Values estimated by a neural network for known or invented materials:

crystal	space group	system	theory	remark	result
In in the Co matrix (T = 700 K)	-	-	ML-r2SCAN	-	ΔG$_{seg}$ at grain boundaries -0.68 eV
As$_6$N$_{12}$SZn$_4$	No. 217	N$_\text{S}$	ML-r2SCAN with HSE06 band edges	further charges may be stable	charge-state transition level (0/-) referenced to the VBM 1.10 eV